Crystal & Symmetry & Theory & Density-of-states mass of conduction electrons [mₑ] \\
\hline
Sn16Li12S3 & P2_1, monoclinic & ML-r2SCAN+rVV10 & 0.91 \\